# Learned estimates of DFT results (not first-principles results)

ML-r2SCAN meta-GGA run on H₆MgSc₃ in R3̄m, no. 166 finished: estimated E_gap = 0.00 eV
ML-r2SCAN meta-GGA run on Ag₃FeTi₂ in P6₃/mmc, no. 194 finished: estimated E_gap = 0.00 eV
ML-r²SCAN+rVV10 run on FrLiCdS2 in I-4m2 finished: estimated E_gap = 2.49 eV
ML-r2SCAN meta-GGA run on Au₄InY₅ in P4/mmm, no. 123 finished: estimated E_gap = 0.00 eV
ML-r²SCAN+rVV10 run on C₁₂H₈AlN₂O₅ in P1̄, no. 2 finished: estimated E_gap = 2.75 eV
ML-r2SCAN meta-GGA run on AgAl₃Cs₂H₆RhV₉ in P2₁, no. 4 finished: estimated E_gap = 0.00 eV
ML-r2SCAN meta-GGA run on Zr3Ru2Ag in P4/mmm finished: estimated E_gap = 0.00 eV
ML-r²SCAN+rVV10 run on AlHPo in P2₁2₁2₁, no. 19 finished: estimated E_gap = 1.95 eV
ML-r²SCAN+rVV10 run on LiBr (lithium bromide) in I4/mmm, no. 139 finished: estimated E_gap = 5.55 eV
ML-r2SCAN meta-GGA run on AlGaIr₄Sr₄ in Fmm2, no. 42 finished: estimated E_gap = 0.00 eV
ML-r2SCAN meta-GGA run on In2GaSe3 in Cc finished: estimated E_gap = 0.00 eV
ML-r2SCAN meta-GGA run on Ti4TaC3N2 in I4/mmm finished: estimated E_gap = 0.00 eV